Surrogate-model predictions

When I4/mmm TiGa3(101) on Pmmn Cu3Al(100) is calculated with ML-estimated r2SCAN+rVV10, the work of separation (WoS) is 2.71 J m⁻².
When Fm3̄m Pd(111)/P6₃/mcm Sc₅Ge₃(0001) is calculated with ML-estimated r2SCAN+rVV10, the work of separation (WoS) is 4.27 J m⁻².
When P4/mmm MnIr(101) on F-43m BAs(110) is calculated with ML-estimated r2SCAN+rVV10 (remark: this method failed a lab check: work of separation), the work of separation (WoS) is 2.56 J m⁻².
When Pbcn Mo2C(010) on P6/mmm SrPd5(0001) is calculated with ML-estimated r2SCAN+rVV10, the work of separation (WoS) is 4.17 J m⁻².
When I4̄2d SiO₂(110)/Pnma Sr₃GeO(010) is calculated with ML-estimated r2SCAN+rVV10, the work of separation (WoS) is 2.84 J m⁻².
We ran ML-estimated r2SCAN+rVV10 on Fm-3m Cu(100) on Immm Rb2PtS2(011) (remark: this method failed a lab check: work of separation) and found that its work of separation (WoS) is 0.76 J m⁻².
We ran ML-estimated r2SCAN+rVV10 on P6₃/mmc Pm(0001)/Pm3̄n Mo₃Ga(111) and found that its work of separation (WoS) is 3.47 J m⁻².
When Cmcm TaB(010) on Fm-3m Rb2S(110) is calculated with ML-estimated r2SCAN+rVV10 (remark: this method failed a lab check: work of separation), the work of separation (WoS) is 1.02 J m⁻².
We ran ML-estimated r2SCAN+rVV10 on Pnnm Pd2B(010) on P42/mnm SnO2(110) (remark: this method failed a lab check: work of separation) and found that its work of separation (WoS) is 1.66 J m⁻².
We ran ML-estimated r2SCAN+rVV10 on Im3̄m Cr(111)/Pm3̄m TaIr₃(111) and found that its work of separation (WoS) is 4.3 J m⁻².
When P6₃/mmc Hf(0001)/Cmcm ScGe(001) is calculated with ML-estimated r2SCAN+rVV10, the work of separation (WoS) is 2.81 J m⁻².
When Sc(0001) on PbF2(111) (fluorite structure) is calculated with ML-estimated r2SCAN+rVV10 (remark: this method failed a lab check: a work of adhesion's change between two substrates), the interfacial cleavage energy is 3.16 J m⁻².